Please note that all values here are machine-learned estimates of the indicated method's results, not actual calculations or measurements. Some random noise has been added.

Using estimated HSE06, we find that the complex binding energy (sum of the two neutral formation energies minus that of the neutral pair) for a single C interstitial and Co occupying one Zn site in adjacent positions in the ZnSe (F-43m) lattice is about 3.7 eV.
Turning to the S_i defect in the first coordination shell of a single Co interstitial in C (Fd-3m) (remark: all defects neutral), the estimated HSE06 defect-defect binding energy amounts to about 6.4 eV.
When the Y_Si substitutional defect with one H atom in place of a host C atom as its nearest neighbour in SiC (F-43m) is treated with estimated HSE06, the neutral-pair binding energy is about 2.87 eV.
Applied to a single Ru interstitial trapped at the O monovacancy in SnO, estimated HSE06 gives the pair binding strength (energy by which the neutral pair lies below its separate neutral constituents) as 1.7 eV.
Next is La occupying one C site and F at an interstitial site side by side in C (Fd-3m), where estimated HSE06 puts the binding energy (cost of moving the two defects far apart, all species neutral) at 1.87 eV.
Density functional theory with estimated HSE06 puts the complex binding energy (sum of the two neutral formation energies minus that of the neutral pair) for Bi at a site normally held by O immediately neighbouring P occupying one Si site in α-quartz SiO2 at 4.1 eV.
The short answer is that the estimated HSE06 complex binding energy (sum of the two neutral formation energies minus that of the neutral pair) for the 1NN complex of interstitial Au with Au at an interstitial site in quartz-type GeO2 is 0.6 eV.
When the 1NN complex of Bi occupying one O site with the Sb_O substitutional defect in BeO (P63mc) is treated with estimated HSE06, the pair stabilization energy (energy saved by combining two neutral defects into a neutral complex) is 0.7 eV.
